# Properties predicted by machine learning for materials that may not exist (not calculations)

zinc selenide (110) (F-43m) grown on indium antimonide (100) (F-43m) by ML-r2SCAN+rVV10 (remark: this method failed a lab check) -> work of separation 0.38 J/m²
Pca21 HfO2(110) on P21/m TiS3(001) by ML-r2SCAN+rVV10 (remark: this method failed a lab check) -> work of separation 0.54 J/m²
Pa-3 RuTe2(100) on Pm-3m KMnF3(100) by ML-r2SCAN+rVV10 (remark: this method failed a lab check) -> work of separation 0.53 J/m²
calcium sulfide (100) (Fm-3m) grown on molybdenum dioxide (101) (P42/mnm), coincidence cell 3 by ML-r2SCAN+rVV10 (remark: this method failed a lab check) -> work of separation 1.07 J/m²
sodium lutetium sulfide (0001) (R-3m) grown on nickel arsenide (10-11) (P63/mmc) by ML-r2SCAN+rVV10 (remark: this method failed a lab check) -> work of separation 0.79 J/m²
P-6m2 NbN(10-10) on I41md TaP(101) by ML-r2SCAN+rVV10 (remark: this method failed a lab check) -> work of separation 2.17 J/m²
palladium (110) (Fm-3m) grown on bismuth oxyiodide (001) (P4/nmm) by ML-r2SCAN+rVV10 (remark: this method failed a lab check) -> work of separation 0.97 J/m²
chromium aluminum carbide (0001) (P63/mmc) grown on calcium selenide (100) (Fm-3m) by ML-r2SCAN+rVV10 (remark: this method failed a lab check) -> work of separation 1.41 J/m²
barium hydride bromide (001) (P4/nmm) grown on cadmium oxide (100) (Fm-3m) by ML-r2SCAN+rVV10 (remark: this method failed a lab check) -> work of separation 0.39 J/m²
Bi2TeO6 (110) (Cmce) grown on silicon (110) (Fd-3m), coincidence cell 2 by ML-r2SCAN+rVV10 (remark: this method failed a lab check) -> work of separation 3.47 J/m²
HZO (001) (P21) [ferroelectric hafnia (100)] grown on CZTS (001) (I-4), coincidence cell 2 by ML-r2SCAN+rVV10 (remark: this method failed a lab check) -> work of separation 0.93 J/m²
TaIr3 (111) (Pm-3m) grown on cadmium selenide (0001)B (P63mc), coincidence cell 3 by ML-r2SCAN+rVV10 (remark: this method failed a lab check) -> work of separation 2.12 J/m²
P2/c ZnWO4(010) on P-3m1 HfS2(0001) by ML-r2SCAN+rVV10 (remark: this method failed a lab check) -> work of separation 0.34 J/m²
Fm-3m LiBr(100) on P63mc GaN(10-10) by ML-r2SCAN+rVV10 (remark: this method failed a lab check) -> work of separation 0.78 J/m²
rhenium (10-10) (P63/mmc) grown on zinc sulfide (110) (F-43m) by ML-r2SCAN+rVV10 (remark: this method failed a lab check) -> work of separation 2.11 J/m²
YNi2 (111) (Fd-3m) grown on tantalum phosphide (001) (I41md), coincidence cell 2 by ML-r2SCAN+rVV10 (remark: this method failed a lab check) -> work of separation 4.04 J/m²
gallium(II) sulfide (0001) (P63/mmc) grown on copper gallium sulfide (110) (I-42d) by ML-r2SCAN+rVV10 (remark: this method failed a lab check) -> work of separation 0.23 J/m²
F-43m TiPtGe(110) on Fm-3m Cu(110), fit 3 by ML-r2SCAN+rVV10 (remark: this method failed a lab check) -> work of separation 3.30 J/m²
YZn (110) (Pm-3m) grown on ruthenium diantimonide (110) (Pnnm) by ML-r2SCAN+rVV10 (remark: this method failed a lab check) -> work of separation 2.13 J/m²
silver (110) (Fm-3m) grown on praseodymium dihydride (111) (Fm-3m) by ML-r2SCAN+rVV10 (remark: this method failed a lab check) -> work of separation 1.57 J/m²
cobalt disilicide (110) (Fm-3m) grown on zinc tin phosphide (100) (I-42d) by ML-r2SCAN+rVV10 (remark: this method failed a lab check) -> work of separation 1.71 J/m²
tin monoxide (001) (P4/nmm) grown on barium titanate (100) (Amm2) by ML-r2SCAN+rVV10 (remark: this method failed a lab check) -> work of separation 0.53 J/m²
Ti3O (0001) (P-31c) grown on Pt2Ge3 (100) (Pnma) by ML-r2SCAN+rVV10 (remark: this method failed a lab check) -> work of separation 4.23 J/m²
HfIr3 (100) (Pm-3m) grown on potassium bismuthide (0001) (P63/mmc) by ML-r2SCAN+rVV10 (remark: this method failed a lab check) -> work of separation 1.45 J/m²
Cu2SnTe3 (010) (Imm2) grown on zinc tin antimonide (100) (I-42d) by ML-r2SCAN+rVV10 (remark: this method failed a lab check) -> work of separation 0.59 J/m²
P42/mnm RuO2(110) on F-43m GaSb(110) by ML-r2SCAN+rVV10 (remark: this method failed a lab check) -> work of separation 1.45 J/m²
ScNiSb (110) (F-43m) grown on lanthanum disilicate (001) (P21/c) by ML-r2SCAN+rVV10 (remark: this method failed a lab check) -> work of separation 1.27 J/m²
strontium fluoride (110) (Fm-3m) grown on iron (111) (Fm-3m) by ML-r2SCAN+rVV10 (remark: this method failed a lab check) -> work of separation 0.81 J/m²
R-3m BaSiF6(10-10) on Fdd2 PdF4(100) by ML-r2SCAN+rVV10 (remark: this method failed a lab check) -> work of separation 0.45 J/m²
ZrNi3 (0001) (P63/mmc) grown on copper tantalum selenide (100) (P-43m) by ML-r2SCAN+rVV10 (remark: this method failed a lab check) -> work of separation 1.54 J/m²
P-1 Te3SeO8(001) on Ia-3 Ho2O3(100) by ML-r2SCAN+rVV10 (remark: this method failed a lab check) -> work of separation 1.19 J/m²
tungsten disilicide (001) (I4/mmm) grown on silicon nitride (10-10) (P31c) by ML-r2SCAN+rVV10 (remark: this method failed a lab check) -> work of separation 2.72 J/m²